largely disordered Pd3Rh on a-ZrO2; ML-r²SCAN (remark: a learned potential made the glass; this method failed a lab check); Φ_m,eff: 5.0 eV
Ga3Y on a-Al2O3; ML-r²SCAN (remark: a learned potential made the glass; this method failed a lab check); Φ_m,eff: 3.6 eV
crystalline PdTiN2 on a-ZrO2; ML-r²SCAN (remark: a learned potential made the glass; this method failed a lab check); Φ_m,eff: 4.1 eV
Sc3Ca on a-Al2O3; ML-r²SCAN (remark: a learned potential made the glass; this method failed a lab check); Φ_m,eff: 3.3 eV
crystalline PtTiN2 on amorphous HfO2 with 4.5 O/nm² between them; ML-r²SCAN (remark: a learned potential made the glass; this method failed a lab check); Φ_m,eff: 5.2 eV
CrSi3 on a-SiO2; ML-r²SCAN (remark: a learned potential made the glass; this method failed a lab check); Φ_m,eff: 4.3 eV
crystalline RuAl on a-Al2O3; ML-r²SCAN (remark: a learned potential made the glass; this method failed a lab check); Φ_m,eff: 4.4 eV
Zr3In on a-ZrO2; ML-r²SCAN (remark: a learned potential made the glass; this method failed a lab check); Φ_m,eff: 3.7 eV
Ga3Ag on a-ZrO2; ML-r²SCAN (remark: a learned potential made the glass; this method failed a lab check); Φ_m,eff: 3.9 eV
largely disordered Ba3Nb on a-SiO2; ML-r²SCAN (remark: a learned potential made the glass; this method failed a lab check); Φ_m,eff: 2.8 eV
ScCd on amorphous HfO2; ML-r²SCAN (remark: a learned potential made the glass; this method failed a lab check); Φ_m,eff: 3.4 eV
crystalline IrGaN2 on a-SiO2; ML-r²SCAN (remark: a learned potential made the glass; this method failed a lab check); Φ_m,eff: 4.4 eV